amorphous Sb84Al16 oxynitride with 10% N was studied in an ML model of a learned potential, where its density equals 4.72 g/cm³.